Surrogate-model predictions

## Ta2AlC (0001) [P63/mmc] on top of 4H SiC (0001)A
ML-predicted r2SCAN+rVV10 results
remark: this method failed a lab check: work of separation
work per unit area to separate the interface into two free surfaces: 5.38 J/m^2

## Mo3Te4 (10-11) [R-3] on top of MgPdF6 (01-12) [R-3]
ML-predicted r2SCAN+rVV10 results
remark: this method failed a lab check: work of separation
work per unit area to separate the interface into two free surfaces: 0.75 J/m^2

## HoRh (100) [Pm-3m] on top of ZnF2 (100) [P42/mnm]
ML-predicted r2SCAN+rVV10 results
remark: this method failed a lab check: work of separation
work per unit area to separate the interface into two free surfaces: 2.29 J/m^2

## Co (111) [Fm-3m] on top of CaI2 (0001) [P-3m1]
ML-predicted r2SCAN+rVV10 results
remark: this method failed a lab check: work of separation
work per unit area to separate the interface into two free surfaces: 0.33 J/m^2

## I4/mcm AgAuF4(110) on F-43m BeTe(110)
ML-predicted r2SCAN+rVV10 results
work per unit area to separate the interface into two free surfaces: 0.82 J/m^2

## P213 FeSi(100) on P212121 Ag2SiO3(001)
ML-predicted r2SCAN+rVV10 results
work per unit area to separate the interface into two free surfaces: 2.34 J/m^2

## Cd (10-10) [P63/mmc] on top of BeO (10-10) [P63mc]
ML-predicted r2SCAN+rVV10 results
remark: this method failed a lab check: work of separation
work per unit area to separate the interface into two free surfaces: 0.53 J/m^2

## LiTl (110) [Pm-3m] on top of NiSi2 (110) [Fm-3m]
ML-predicted r2SCAN+rVV10 results
work per unit area to separate the interface into two free surfaces: 1.32 J/m^2